Surrogate-model predictions

Ba₂ZnSb₂ (110) on tetragonal germanium dioxide (110) was studied in ML-estimated r2SCAN+rVV10, where its ideal work of separation equals 1 J m-2.
Mo₃Al₂C (100) on hafnium carbide (100) was studied in ML-estimated r2SCAN+rVV10, where its ideal work of separation equals 3.4 J m-2.
Within ML-estimated r2SCAN+rVV10, bcc tungsten (110) on Ta₄N₅ (001) is found to have an ideal work of separation of 3.5 J m-2.
Within ML-estimated r2SCAN+rVV10, the ruthenium aluminide (110)/ZrO2-terminated barium zirconate (001) interface (remark: this method failed a lab check: a work of adhesion's change between two substrates) is found to have an ideal work of separation of 1.5 J m-2.
indium phosphide (110) on AlInAs₂ (100) [zincblende (110)] was studied in ML-estimated r2SCAN+rVV10, where its ideal work of separation equals 1.8 J m-2.
Within ML-estimated r2SCAN+rVV10, gallium germanium telluride (0001) on copper indium diselenide (110) is found to have an ideal work of separation of 0.2 J m-2.
ditungsten boride (101) on Zr₂Se (100) was studied in ML-estimated r2SCAN+rVV10, where its ideal work of separation equals 3.2 J m-2.
Within ML-estimated r2SCAN+rVV10, ScRh₃ (100) on tetragonal yttrium disilicide (103) is found to have an ideal work of separation of 5.3 J m-2.
Nb₄AlC₃ (0001) on tantalum (110) was studied in ML-estimated r2SCAN+rVV10, where its ideal work of separation equals 5.2 J m-2.
Within ML-estimated r2SCAN+rVV10, Fm-3m Cu(110) on Pm-3m ThRh3(100) is found to have an ideal work of separation of 3.7 J m-2.
Within ML-estimated r2SCAN+rVV10, P213 RhSi(110) on R-3m Ba3V2O8(01-12) (remark: this method failed a lab check: work of separation) is found to have an ideal work of separation of 1 J m-2.
P-3m1 Ag2F(10-10) on Fm-3m Co2FeAl(111) was studied in ML-estimated r2SCAN+rVV10, where its ideal work of separation equals 2.3 J m-2.
Within ML-estimated r2SCAN+rVV10, Pt₂Si₃ (0001) on SrSn₂As₂ (0001) is found to have an ideal work of separation of 1.1 J m-2.
titanium silicon carbide (0001) on scandium antimonide (100) was studied in ML-estimated r2SCAN+rVV10, where its ideal work of separation equals 2.8 J m-2.
silver selenate (011) on manganese(II) fluoride (100) was studied in ML-estimated r2SCAN+rVV10, where its ideal work of separation equals 0.6 J m-2.
yttrium dihydride (110) on LuIr₂ (100) was studied in ML-estimated r2SCAN+rVV10, where its ideal work of separation equals 3.3 J m-2.
Within ML-estimated r2SCAN+rVV10, dinickel germanide (001) on YIr₂ (100) is found to have an ideal work of separation of 3.7 J m-2.
tungsten monoboride (001) on ZrRu (110) was studied in ML-estimated r2SCAN+rVV10, where its ideal work of separation equals 4.8 J m-2.
Within ML-estimated r2SCAN+rVV10, Ti₃O (0001) on strontium chloride (111) (remark: this method failed a lab check: work of separation) is found to have an ideal work of separation of 1.2 J m-2.
Within ML-estimated r2SCAN+rVV10, Bi₂In₄S₉ (100) on SrZn₂P₂ (101̄1) is found to have an ideal work of separation of 0.4 J m-2.
Within ML-estimated r2SCAN+rVV10, barium zinc fluoride (110) on hexagonal silicon nitride (101̄0) is found to have an ideal work of separation of 1.7 J m-2.
P6/mmm ZrB2(10-11) on C2/m Ga2O3(100) was studied in ML-estimated r2SCAN+rVV10 (remark: this method failed a lab check: work of separation), where its ideal work of separation equals 1.2 J m-2.
Fm-3m Al(111) on Pmmn CuTe(001) was studied in ML-estimated r2SCAN+rVV10, where its ideal work of separation equals 0.4 J m-2.
Within ML-estimated r2SCAN+rVV10, terbium arsenide (100) on rhodium (110) is found to have an ideal work of separation of 3.1 J m-2.